Machine-learning estimates, not calculations

Task: estimate the surrogate r²SCAN+rVV10 result for trigonal Se(10-10) covered by triclinic HfZrO4(101) [baddeleyite (-101)].
Answer: work of separation (WoS) 0.53 J m⁻²

Task: estimate the surrogate r²SCAN+rVV10 result for orthorhombic SrCaSi(101) covered by cubic LaB6(111) (remark: this method failed a lab check: work of separation).
Answer: work of separation (WoS) 1.29 J m⁻²

Q: What does surrogate r²SCAN+rVV10 give for NaCl-type KI(100) covered by orthorhombic NiSi(111) (remark: this method failed a lab check: work of separation)?
A: The work of separation (WoS) is 0.59 J m⁻².

Task: estimate the surrogate r²SCAN+rVV10 result for Pm-3n V3Sn(100) on P63/mmc V2GaC(0001).
Answer: work of separation (WoS) 4.56 J m⁻²

Task: estimate the surrogate r²SCAN+rVV10 result for the tungsten carbide-type TaN(10−10)–Ca(111) interface (remark: this method has passed no lab check, and failed one on pairs that react).
Answer: interfacial cleavage energy 2.25 J m⁻²

Task: estimate the surrogate r²SCAN+rVV10 result for trigonal Ti2O(0001) covered by rhombohedral Bi3Se4(0001).
Answer: work of separation (WoS) 3.32 J m⁻²

Task: estimate the surrogate r²SCAN+rVV10 result for rhombohedral CaMgC2O6(10-14) covered by 3C-Ag(111) (remark: this method failed a lab check: work of separation).
Answer: work of separation (WoS) 0.47 J m⁻²

Task: estimate the surrogate r²SCAN+rVV10 result for hexagonal PbI2(0001) [4H polytype] covered by rhombohedral TlBiTe2(0001).
Answer: work of separation (WoS) 0.23 J m⁻²